Estimates from a network trained on simulations for known or invented materials.

Compound & Symmetry & System & Functional & Phonon thermal conductivity (κ$_{ph}$) [W/(m K)] \\
\hline
ZnY$_2$O$_4$ & Fd-3m & at 300 K & ML-r²SCAN+rVV10 & 7.8 \\
H$_{31}$C$_{33}$N$_7$O$_6$ & P-1 & at 300 K & ML-r2SCAN & 1.54 \\
ZnCu$_3$O$_4$ & Cm & at 300 K & ML-r2SCAN & 13.1 \\
NaAlIn2Ga2MoSe2 & Pmn21 & at 300 K & ML-r²SCAN+rVV10 & 2.29 \\
PtSeS & P2$_1$/m & at 300 K & ML-r²SCAN+rVV10 & 49 \\
Na2NiSnTe4 & I-4 & at 300 K & ML-r²SCAN+rVV10 & 0.59 \\
BeNiSn2O6 & C2/c & at 300 K & ML-r²SCAN+U & 11.2 \\
BaSiTeS$_9$ & P3m1 & at 300 K & ML-r²SCAN+rVV10 & 0.89 \\
Ta$_3$Gd$_2$LaO$_{12}$ & C2/m & at 300 K & ML-r2SCAN & 3.31 \\
SnAu$_2$SrSeS$_3$ & P1 & at 300 K & ML-r²SCAN+rVV10 & 0.78 \\
Po$_3$GaRhO$_6$ & R3m & at 300 K & ML-r2SCAN & 4.6 \\
Sr3Mg3Bi4P8 & C2/c & at 300 K & ML-r²SCAN+rVV10 & 1.17 \\